| formula | symmetry | case | method | remark | result |
|---|---|---|---|---|---|
| Sc$_{3}$Te$_{4}$ | No. 166 | - | ML-PBEsol + SOC | - | intrinsic resistivity at 300 K 63 μΩ·cm |
| CsBeAs(001) | No. 12 | from the bulk band edges | ML-r2SCAN | - | ionization potential (IP) 1.72 eV |
| La$_{2}$CuFeO$_{6}$ | No. 12 | neutral O monovacancy (V$_\text{O}$), O-rich | ML-r²SCAN+U | - | energy of formation 2.09 eV |
| amorphous Y57Zr33La10 oxide | - | - | ML-r2SCAN | a learned potential made the glass | static dielectric constant 21.0 |
| Mo$_{5}$Si$_{3}$(100)/AgScO$_{2}$(01$\bar{1}$2) Schottky contact, coincidence cell 2 | - | - | ML-r²SCAN+rVV10 with HSE06 band edges | this method failed a lab check | electron barrier height 1.08 eV |
| V4SiAg3 | Pmma | (001) surface | ML-RPBE | - | CO adsorption energy (RPBE) -0.22 eV |
| MgBi$_{3}$ | No. 194 | Bi and Mg on each other's sites, charge: 0 | ML-r2SCAN | - | swap energy ΔE$_{swap}$ for two nearby atoms 0.93 eV |
| Ba$_{3}$SrCa$_{3}$ | No. 191 | - | ML-r2SCAN | - | Drude plasma energy ħΩ_p 1.28 eV |
| a-Si$_{0.54}$Al$_{0.38}$Ti$_{0.08}$O$_{1.81}$ | - | - | ML-r2SCAN | a learned potential made the glass | formation energy per atom -2.99 eV atom⁻¹ |
| SrAgYSe$_{2}$S | No. 63 | - | ML-r2SCAN | - | bulk modulus B$_{0}$ 53 GPa |
| Cr(110)–monolayer WSe$_{2}$ interface | - | - | ML-r²SCAN+rVV10 with HSE06 band edges | this method failed a lab check | electron barrier height 0.79 eV |
| InAlAs (In content 56.25%)/InAlAs (In content 37.5%) heterojunction, coherently strained to (001)-oriented In$_{0.75}$Al$_{0.25}$As | - | - | ML-HSE06 + SOC | this method failed a lab check | barrier height for holes going from the first layer to the second layer 0.01 eV |
| CoMn–a-ZrO$_{2}$ interface | - | - | ML-r2SCAN | a learned potential made the glass; this method failed a lab check | metal gate effective work function 4.28 eV |
| Ru$_{5}$GaMg$_{4}$(001) | No. 123 | - | ML-RPBE | - | OH adsorption energy (RPBE) -0.87 eV |
| Gd$_{2}$Si$_{2}$O$_{7}$ (gadolinium disilicate) | No. 92 | - | ML-r2SCAN | - | effective hole mass 9.0 m_0 |
| ScSi$_{2}$ (scandium disilicide) | No. 63 | (130) slab | ML-LDA | - | workfunction 4.28 eV |
| SiGe (Ge content 96.875%)/SiGe (Ge content 75%) heterojunction, coherently strained to (110)-oriented AlAs$_{0.8125}$Sb$_{0.1875}$ | - | - | ML-HSE06 + SOC | this method failed a lab check | barrier height for holes going from the first layer to the second layer 0.14 eV |
| amorphous B63Nb22Pb12P3 | - | - | ML-r2SCAN | a learned potential made the glass; the modulus is about 15% above a fully relaxed glass's | Young's modulus (Y) 143 GPa |
| Cs$_{2}$RbTh$_{2}$IrSe$_{7}$ | No. 166 | temperature: 300 | ML-r2SCAN | - | mean κ$_{lat}$ at 300 K with no phonon–isotope scattering (r2SCAN phonon BTE) 1.09 W/(m·K) |
| Pd$_{4}$Be$_{3}$P(114) | No. 139 | - | ML-r2SCAN | - | workfunction 4.93 eV |
| CaCo$_{2}$O$_{3}$ | No. 164 | - | ML-r²SCAN+U | - | bulk modulus B$_{0}$ 161 GPa |
| Ga5Sn4 | I4/mmm | neutral Ga vacancy, Ga-rich | ML-r2SCAN | - | energy of formation -0.02 eV |
| film of HfS$_{2}$(0001) on MgGeP$_{2}$(110) | - | - | ML-r²SCAN+rVV10 with HSE06 band edges | - | barrier height for holes going from the film to the substrate -0.87 eV |
| NiAl(110) on ZnIn$_{2}$Te$_{4}$(100) | - | - | ML-r²SCAN+rVV10 | this method failed a lab check | ideal work of separation (W$_{sep}$) 0.87 J/m2 |